Ca₃AgIn₃Si₂ [P6̄2m, no. 189] by ML-revTPSS → predicted band gap 0.0 eV
V2C on c-BN(001) by ML-r2SCAN with HSE06 band edges (remark: this method failed a lab check) → electron barrier 3.0 eV